Estimated by a model fitted to DFT

I-42m Cu<sub>2</sub>ZnSiTe<sub>4</sub>(001) covered by P6<sub>3</sub>/mmc Os(10-10) was studied in surrogate r2SCAN+rVV10 (remark: this method failed a lab check: work of separation), where its work of separation equals 2.01 J/m².

Within surrogate r2SCAN+rVV10, R-3 YI<sub>3</sub>(0001) covered by Fm-3m NiSi<sub>2</sub>(111) (remark: this method failed a lab check: work of separation) is found to have a work of separation of 0.31 J/m².

C2/m ZnV2O6(001) on P42/mnm TiO2(100) was studied in surrogate r2SCAN+rVV10, where its work of separation equals 0.74 J/m².

Within surrogate r2SCAN+rVV10, Cmcm TiSi2(021) on P213 CoSi(110) is found to have a work of separation of 2.72 J/m².

P63/mmc CrSb(0001) on P4/mmm MnIr(110) was studied in surrogate r2SCAN+rVV10, where its work of separation equals 2.97 J/m².

Within surrogate r2SCAN+rVV10, P2<sub>1</sub>/c Sr<sub>2</sub>B<sub>2</sub>O<sub>5</sub>(100) covered by C2/m Ni<sub>3</sub>Sn<sub>4</sub>(100) (remark: this method failed a lab check: work of separation) is found to have a work of separation of 0.91 J/m².

Within surrogate r2SCAN+rVV10, Ibam SiSe<sub>2</sub>(010) covered by Cmmm BiTi<sub>8</sub>O<sub>7</sub>(010) (remark: this method failed a lab check: work of separation) is found to have a work of separation of 0.46 J/m².

Within surrogate r2SCAN+rVV10, Fm-3m NiSi<sub>2</sub>(110) covered by Pnma Nb<sub>2</sub>C(011) is found to have a work of separation of 2.59 J/m².

I4/mmm Rb<sub>2</sub>CaH<sub>4</sub>(001) covered by Fm-3m SnF<sub>3</sub>(100) was studied in surrogate r2SCAN+rVV10, where its work of separation equals 0.88 J/m².

Within surrogate r2SCAN+rVV10, F-43m TaRuSb(100) covered by P4<sub>2</sub>/mnm CoGa<sub>3</sub>(001) (remark: this method failed a lab check: work of separation) is found to have a work of separation of 2.96 J/m².

Within surrogate r2SCAN+rVV10, I-42d MgSiAs<sub>2</sub>(101) covered by Fm-3m GeTe(110) is found to have a work of separation of 0.6 J/m².

I4/mcm CuAl<sub>2</sub>(110) covered by P6<sub>3</sub>/mmc Re(0001) was studied in surrogate r2SCAN+rVV10, where its work of separation equals 4.51 J/m².

Within surrogate r2SCAN+rVV10, P-3m1 Ti<sub>2</sub>O(0001) covered by P6<sub>3</sub>/mcm Zr<sub>5</sub>Si<sub>3</sub>(0001) is found to have a work of separation of 4.13 J/m².

Within surrogate r2SCAN+rVV10, P4<sub>3</sub>2<sub>1</sub>2 Cu<sub>2</sub>S(101) covered by Fm-3m RbF(100) is found to have a work of separation of 0.4 J/m².

P6/mmm MgB2(10-11) on C2/m CuAl(11-2) was studied in surrogate r2SCAN+rVV10, where its work of separation equals 2.51 J/m².

I-4 ZnAl2Te4(100) on Pm-3m UO3(110) was studied in surrogate r2SCAN+rVV10, where its work of separation equals 0.76 J/m².

Within surrogate r2SCAN+rVV10, C2/m SrBi<sub>2</sub>O<sub>4</sub>(100) covered by Pn-3m Cu<sub>2</sub>O(110) is found to have a work of separation of 0.91 J/m².

Within surrogate r2SCAN+rVV10, F-43m CdSe(100) on Fm-3m RbF(100) is found to have a work of separation of 0.37 J/m².

P2<sub>1</sub>/c NdSe<sub>2</sub>(100) covered by P6<sub>3</sub>/mmc Os(10-10) was studied in surrogate r2SCAN+rVV10 (remark: this method failed a lab check: work of separation), where its work of separation equals 2.3 J/m².

Within surrogate r2SCAN+rVV10, Pn-3m Cu<sub>2</sub>O(110) covered by Pm-3m MgPd(110) (remark: this method failed a lab check: work of separation) is found to have a work of separation of 2.26 J/m².

Pm-3m YB<sub>6</sub>(111) covered by Pm-3m NiAl(110) was studied in surrogate r2SCAN+rVV10, where its work of separation equals 2.09 J/m².

Within surrogate r2SCAN+rVV10, P213 CoSi(100) on Pm-3m TiIr3(100) is found to have a work of separation of 4.56 J/m².

Within surrogate r2SCAN+rVV10, R-3m Ca<sub>2</sub>AsI(0001) covered by P-3m1 Nd<sub>2</sub>O<sub>3</sub>(01-11) is found to have a work of separation of 0.29 J/m².

Fd-3m Si(110) covered by P2<sub>1</sub>3 RhSi(110) was studied in surrogate r2SCAN+rVV10 (remark: this method failed a lab check: work of separation), where its work of separation equals 2.31 J/m².

Within surrogate r2SCAN+rVV10, Pm-3m BaMoO3(100) on Fm-3m Mg2Sn(110) (remark: this method failed a lab check: work of separation) is found to have a work of separation of 1.34 J/m².

I-42d CuInS<sub>2</sub>(101) covered by I-42d CuAlSe<sub>2</sub>(101) was studied in surrogate r2SCAN+rVV10, where its work of separation equals 1.26 J/m².

Within surrogate r2SCAN+rVV10, Fd-3m PrMg2(100) on P63/mmc Hf(10-10) is found to have a work of separation of 2.54 J/m².

Within surrogate r2SCAN+rVV10, Fm-3m Rb2SnCl6(111) on R-3m RbTmO2(0001) is found to have a work of separation of 0.32 J/m².

Within surrogate r2SCAN+rVV10, P63/mmc MoS2(0001) on Fm-3m KI(110) is found to have a work of separation of 0.21 J/m².

Fm-3m ScSb(100) covered by P-3m1 Ti<sub>2</sub>O(10-10) was studied in surrogate r2SCAN+rVV10, where its work of separation equals 2.76 J/m².

Within surrogate r2SCAN+rVV10, La(111) on SiO2(001) (α-cristobalite structure) (remark: this method failed a lab check: a work of adhesion's change between two substrates) is found to have a work of separation of 2.95 J/m².

Ta(110) in contact with Sc<sub>2</sub>Si<sub>2</sub>O<sub>7</sub>(110) was studied in surrogate r2SCAN+rVV10 (remark: this method failed a lab check: a work of adhesion's change between two substrates), where its work of separation equals 1.58 J/m².